Neural-network predictions for materials that may not exist:

Li2CaGeO4 [I-42m], N on O's site / ML-r2SCAN with HSE06 band edges (remark: further charges may be stable) / trap level Et − Ev (0/-1): 2.85 eV
Zr3AlGeAsO12 [#38], zirconium self-interstitial / ML-HSE (remark: further charges may be stable) / trap level Et − Ev (0/-1): 3.96 eV
PbTeO3 [P21/c], Ti on Pb's site / ML-HSE (remark: further charges may be stable) / trap level Et − Ev (0/-1): 3.28 eV
Pt2SnSe6 [#12], selenium vacancy / ML-HSE (remark: further charges may be stable) / trap level Et − Ev (0/-1): 0.92 eV
AgCuHgSiSe4 [#82], silver-on-mercury antisite defect / ML-r2SCAN with HSE06 band edges (remark: further charges may be stable) / trap level Et − Ev (0/-1): 0.03 eV
CaRhIO6 [C2/c], N on O's site / ML-r2SCAN with HSE06 band edges (remark: further charges may be stable) / trap level Et − Ev (0/-1): 2.32 eV
zinc blende ZnTe, tellurium vacancy / ML-r2SCAN with HSE06 band edges (remark: further charges may be stable) / trap level Et − Ev (0/-1): 1.53 eV
AgAsTeO6 [#163], nitrogen atom occupying an oxygen lattice site / ML-HSE (remark: further charges may be stable) / trap level Et − Ev (0/-1): 1.07 eV
Cd2Fe3Cu4Si4S16 [#121], copper-on-cadmium antisite defect / ML-HSE (remark: further charges may be stable) / trap level Et − Ev (0/-1): 0.54 eV
CdZn4Se4S [Imm2], Ti on Zn's site / ML-r2SCAN with HSE06 band edges (remark: further charges may be stable) / trap level Et − Ev (0/-1): 2.78 eV
BiSiTe3 [#148], beryllium atom occupying a tellurium lattice site / ML-r2SCAN+rVV10 with HSE06 band edges (remark: further charges may be stable) / trap level Et − Ev (0/-1): 0.39 eV
AlTaO4 (aluminium tantalate) [#12], chromium atom occupying a tantalum lattice site / ML-DD-RSH-CAM (remark: further charges may be stable) / trap level Et − Ev (0/-1): 2.45 eV